Within ML-r2SCAN, a neutral F vacancy in PbAl(OH)2F3 [P-1] (F-rich) is found to have a formation energy of 5.80 eV.
amorphous Si₃As₁₂Sb₁₇Se₆₈ (at.%) was studied in ML-r²SCAN+D3 (remark: a learned potential made the glass), where its E_form equals -0.10 eV/atom.